Surrogate-model predictions

compound; symmetry; case; functional; remark; result
alpha-quartz silicon dioxide; -; K_Si-Zr_Si associate; surrogate HSE06; shallow levels aren't counted; triple acceptor level (−3/−2) above Ev 4.09 eV
monoclinic hafnium dioxide; P21/c; Na_Hf-N_i associate; ML-estimated HSE06; shallow levels aren't counted; transition level (−4/−2) above Ev 3.6 eV
θ-aluminium oxide; C2/m; Mn_Al-V_Al associate; surrogate HSE06; shallow levels aren't counted; acceptor level (−1/0) above Ev 1.52 eV
monoclinic gallia; -; In_Ga-N_i associate; ML-HSE06; shallow levels aren't counted; acceptor level (−1/0) above Ev 2.76 eV